Formula, Theory, Remark, per-atom formation energy [eV per atom]
a-Si26.9La9.4Ti2.7O36.6N24.4, ML-r2SCAN meta-GGA, a learned potential made the glass, -2.3
"a-S-Te-Sb (37 at.% Te and 11 at.% Sb, balance S)", ML-r2SCAN+D3, a learned potential made the glass, 0.0